Machine-learning estimates, not calculations

β-Si3N4 (space group P63/m), Ga on Si's site next to a vacancy of N by ML-estimated HSE06 (remark: shallow levels aren't counted) -> ε(0/1-) − Ev 3.62 eV
cubic MgO (space group #225), Ag–H complex (Ag_Mg–H_i) by surrogate HSE06 (remark: shallow levels aren't counted) -> ε(1+/0) − Ev 1.65 eV
tetragonal SrTiO3 (space group I4/mcm), Hf on Ti's site next to Mg on Ti's site by estimated HSE06 (remark: shallow levels aren't counted) -> ε(0/2-) − Ev 0.76 eV
sinoite (Si2N2O), Al–Ga complex (Al_Si–Ga_N) by surrogate HSE06 (remark: shallow levels aren't counted) -> ε(4+/3+) − Ev 0.2 eV
α-quartz SiO2 (space group #154), Na–Na complex (Na_i–Na_i) by surrogate HSE06 (remark: shallow levels aren't counted) -> ε(2+/0) − Ev 5.13 eV
α-Al2O3 (space group R-3c), Se on O's site next to interstitial Cu by estimated HSE06 (remark: shallow levels aren't counted) -> ε(4+/3+) − Ev 0.51 eV
monoclinic ZrO2 (space group #14), Se–N complex (Se_O–N_i) by ML-HSE06 (remark: shallow levels aren't counted) -> ε(1-/2-) − Ev 3.66 eV
monoclinic HfO2 (space group P21/c), Nb on Hf's site next to Ti on Hf's site by ML-HSE06 (remark: shallow levels aren't counted) -> ε(2+/1+) − Ev 0.13 eV